Calculated results with some random noise added

Calculations on the nearest-neighbour pair of Li substituting for Ga and the Li_Ga substitutional defect in wurtzite GaN with approximate HSE06 (remark: the host may rearrange around Li_Ga–Li_Ga(0); the host may rearrange around Li_Ga–Li_Ga(-1)) yield a transition level above valence band (0/-1) of 1.59 eV.
Calculations on a complex of an extra Cu atom between lattice sites and Sr occupying one Hf site at nearest-neighbour separation in monoclinic HfO2 with approximate HSE06 (remark: the host may rearrange around Sr_Hf(0)) yield a charge-conserving binding energy for Sr_Hf(0) + Cu_i(+2) → Sr_Hf–Cu_i(+2) of 0.24 eV.
With approximate HSE06, we obtain for C on O's site next to Ti on Ga's site in β-Ga2O3 (remark: the host may rearrange around C_O–Ti_Ga(+5); C_O–Ti_Ga(+5) may not be converged) a +5/+3 thermodynamic level (from VBM) of 1.64 eV.
Calculations on the nearest-neighbour configuration of Y at a site normally held by Sn and the O vacancy in litharge-type SnO with approximate HSE06 (remark: Y_Sn–v_O(+1) has rearranged away from the named sites) yield a binding energy (positive if they attract) (between neutral defects) of -0.3 eV.
Calculations on the Si_Sb-Te_Sb pair in zinc-blende GaSb with approximate HSE06 yield a binding energy when E_F lies at the conduction band's bottom of 0.3 eV.
With approximate HSE06, we obtain for a nearest-neighbor pair of Mg in place of one Al atom and a C_Al substitution in α-Al2O3 (remark: C_Al–Mg_Al(-5) has rearranged away from the named sites; the host may rearrange around C_Al–Mg_Al(-5); some electrons of C_Al–Mg_Al(-5) may be the host's own; C_Al–Mg_Al(-5) may not be converged; C_Al–Mg_Al(-6) can rearrange into a lower defect; C_Al–Mg_Al(-6) has rearranged away from the named sites; the host may rearrange around C_Al–Mg_Al(-6); some electrons of C_Al–Mg_Al(-6) may be the host's own; C_Al–Mg_Al(-6) may not be converged) a transition level for -5/-6 relative to the VBM of 7.91 eV.
Calculations on a complex of a F_O substitution and sodium replacing a zinc atom in wurtzite ZnO with approximate HSE06 (remark: a level of Na_Zn may be missing) yield a binding energy (positive if they attract) (F_O(+1) + Na_Zn(-1) → F_O–Na_Zn(0)) of 1.06 eV.
Calculations on the Mg_Si-P_Si pair in β-Si3N4 with approximate HSE06 yield a pair binding energy for a Fermi level at mid-gap of 1.38 eV.
With approximate HSE06 hybrid DFT, we obtain for a defect pair of vanadium on the Si site and Cl on the C site in 4H-silicon carbide a binding energy (positive if they attract) (between neutral defects) of 2.73 eV.
With approximate HSE06, we obtain for S occupying one Si site immediately neighbouring the P_Si substitutional defect in diamond cubic Si (space group Fd-3m) a binding energy for all-neutral constituents of 1.6 eV.
Calculations on substitutional O on the N site directly beside Ca occupying one Al site in wurtzite AlN with approximate HSE06 (remark: at or just beyond a band edge in HSE06) yield a location of ε(0/-2) above the valence band edge of 5.48 eV.
Calculations on F in place of one O atom paired with substitutional N on the O sublattice in cubic Y2O3 (space group Ia-3) with approximate HSE06 (remark: F_O–N_O(+5) may not be converged) yield a binding energy of the pair in charge state +5 of -1.1 eV.
Calculations on indium at a tin site beside indium replacing a tin atom in rutile SnO2 with approximate HSE06 yield a depth of the 0/-1 level below the CBM of 2.42 eV.
With approximate HSE06, we obtain for the first-neighbour pair formed by Ge occupying one Si site and Na at an interstitial site in low quartz (SiO2) a binding energy, neutral complex from neutral partners of 1.44 eV.
With approximate HSE06, we obtain for the V_Mg-V_O complex in rock-salt MgO a thermodynamic charge transition level (+1/0) from the valence band of 0.04 eV.
Calculations on silicon replacing a gallium atom paired with the indium vacancy in CuAu-I ordered InGaAs2 (space group P-4m2) (an ordered alloy) with approximate HSE06 (remark: Si_Ga–v_In can rearrange into a lower defect; v_In can rearrange into a lower defect) yield a binding energy (positive if they attract) (between neutral defects) of 0.9 eV.